compound	space group	system	theory	remark	result
amorphous Zr61W39 oxide	-	-	ML-r2SCAN with HSE06's shift	a learned potential made the glass; this method failed a lab check	predicted Tauc gap 4.19 eV
La4Y2Ni3Ru3O18	#1	at 300 K	ML-r2SCAN+U	-	isotopically pure lattice thermal conductivity 3.5 W/(m K)
β-AlGaO3/β-(AlxGa1−x)2O3 (x = 0.75) heterojunction, strained to β-Al0.75Ga1.25O3 (010)	-	-	an ML model of a dielectric-dependent hybrid with spin–orbit coupling	this method failed a lab check	electron barrier from the first layer into the second 0.40 eV
SrxPb1−xHfO3 (x = 0.5)/KTaO3 heterojunction, strained to BaHf0.75Ti0.25O3 (001)	-	-	an ML model of a dielectric-dependent hybrid with spin–orbit coupling	this method failed a lab check	electron barrier from the first layer into the second -1.38 eV
non-crystalline AlZrON (36.8 at.% Al, 6.5 at.% Zr, 34.1 at.% O and 22.7 at.% N)	-	-	ML-r2SCAN with HSE06's shift	a learned potential made the glass; this method failed a lab check	predicted Tauc gap 4.02 eV
C6H12N2O8S3Ag	#2	-	ML-r2SCAN+rVV10	-	electron effective mass 6.2 electron masses
Ga6RuAl	#200	(2 1 1) surface	ML-r2SCAN	-	work function 4.28 eV
a-SiO0.8N0.8/Si3Ge insulator-semiconductor interface	-	-	ML-r2SCAN with hybrid band edges	a learned potential made the glass; this method failed a lab check	electron barrier 2.61 eV
elemental phosphorus	#64	Ag in dilute solid solution	ML-r2SCAN+rVV10	-	heat of solution from its element 1.28 eV
Ru2TiO6	Pmn21	-	ML-r2SCAN, quasi-harmonic to first order	-	mean linear thermal expansion at 300 K by r2SCAN 5.1 10⁻⁶/K
amorphous Zr61Hf20Ti19 oxide	-	-	ML-r2SCAN	a learned potential made the glass	static dielectric constant 23.6
non-crystalline Si0.418C0.582:H (9 at.% H, mass density 2.660 g cm⁻³)	-	-	ML-r2SCAN+rVV10	a learned potential made the glass	Young's modulus 266 GPa
Nb3V3In2O16	#2	-	ML-r2SCAN+rVV10	-	predicted band gap 0.57 eV
Ba2PaBi3	#70	-	ML-r2SCAN+rVV10	-	formation energy -0.88 eV per atom
Zr3GaCo	#63	(1 1 2) surface	ML-r2SCAN	-	adsorption energy of H by r2SCAN -1.26 eV
InGaO3(11-20) (P63/mmc) contacted by NdSb(100) (Fm-3m)	-	-	ML-r2SCAN+rVV10 with HSE06 band edges	this method failed a lab check; 4f levels left out	electron barrier -0.04 eV